# ML estimates for possibly hypothetical materials (not simulated directly)

Within ML-DFT-r2SCAN, AgNi4Si4 [I4/m, tetragonal] is found to have a cohesive energy of 4.73 eV/atom.

Within ML-DFT-r2SCAN, AlVCr10 [P4/mmm, tetragonal] is found to have a cohesive energy of 3.61 eV/atom.

Y2Zr2Cu3Ag [Pm, monoclinic] was studied in ML-DFT-r2SCAN, where its cohesive energy equals 4.44 eV/atom.

Within ML-DFT-r2SCAN, Gd3Ir13P2 [P6/mmm] is found to have a cohesive energy of 6.78 eV/atom.

Ni6RhAg5 [P2/m, monoclinic] was studied in ML-DFT-r2SCAN, where its cohesive energy equals 3.81 eV/atom.

Within ML-r2SCAN+rVV10, ZnGaNOCl6 [C2/m, monoclinic] is found to have a cohesive energy of 3.13 eV/atom.

Pt2CuGa2 [Pmm2, orthorhombic] was studied in ML-DFT-r2SCAN, where its cohesive energy equals 4.72 eV/atom.

Within ML-DFT-r2SCAN, Sr3Mg3Ge2F12 [Pnnm, orthorhombic] is found to have a cohesive energy of 4.88 eV/atom.